Estimates for ideal, clean interfaces

surrogate r2SCAN+rVV10 predicts that Pm-3m HfRu(100) on Pa-3 CuS2(110) has a work of separation (WoS) of 5.12 J/m².
surrogate r2SCAN+rVV10 gives NdHg (110) [Pm-3m]/Mg2Ge (110) [Fm-3m] (remark: this method failed a lab check: work of separation) a work of separation (WoS) of 1.58 J/m².
surrogate r2SCAN+rVV10 gives MoP (0001) [P-6m2]/ZnPtF6 (01-12) [R-3] (remark: this method failed a lab check: work of separation) a work of separation (WoS) of 3.44 J/m².
surrogate r2SCAN+rVV10 predicts that Al3Sc(111) on Ta2Si(112) (CuAl2 structure) (remark: this method has passed no lab check, and failed one on pairs that react) has an interfacial cleavage energy of 3.21 J/m².
surrogate r2SCAN+rVV10 predicts that PdSb2 (110) [Pa-3]/Ni3P (100) [I-4] has a work of separation (WoS) of 2.34 J/m².
surrogate r2SCAN+rVV10 predicts that BaNb7O9 (001) [P4/mmm]/SrSi6N8 (100) [Imm2] (remark: this method failed a lab check: work of separation) has a work of separation (WoS) of 1.07 J/m².
surrogate r2SCAN+rVV10 predicts that InSe (0001) [R3m]/Bi2O2S (021) [Pnnm] has a work of separation (WoS) of 0.26 J/m².
surrogate r2SCAN+rVV10 predicts that Sr (0001) [P63/mmc]/RuO2 (101) [P42/mnm] has a work of separation (WoS) of 2.78 J/m².
surrogate r2SCAN+rVV10 gives TiSi2 (111) (C49 structure) covered by Co (0001) (remark: this method has passed no lab check, and failed one on pairs that react) an interfacial cleavage energy of 3.88 J/m².
surrogate r2SCAN+rVV10 predicts that P63/mmc PdTe(10-10) on Pm-3m ScF3(110) (remark: this method failed a lab check: work of separation) has a work of separation (WoS) of 0.33 J/m².
surrogate r2SCAN+rVV10 predicts that Pm-3m Sc3InN(111) on Pm-3n W(111) has a work of separation (WoS) of 4.07 J/m².
surrogate r2SCAN+rVV10 gives TiAl (110) [P4/mmm]/CoCr2O4 (100) [Fd-3m] (remark: this method failed a lab check: work of separation) a work of separation (WoS) of 3.61 J/m².
surrogate r2SCAN+rVV10 gives Ti3B4 (001) [Immm]/Gd3GaO6 (110) [Cmc21] (remark: this method failed a lab check: work of separation) a work of separation (WoS) of 1.74 J/m².
surrogate r2SCAN+rVV10 predicts that GeAsSe (001) [Pnna]/ZnSiN2 (010) [Pna21] has a work of separation (WoS) of 0.65 J/m².
surrogate r2SCAN+rVV10 gives MnPt (001) [P4/mmm]/YCu5 (10-10) [P6/mmm] a work of separation (WoS) of 3.37 J/m².
surrogate r2SCAN+rVV10 gives LuIr2 (100) [Fd-3m]/MgPd (111) [Pm-3m] a work of separation (WoS) of 3.22 J/m².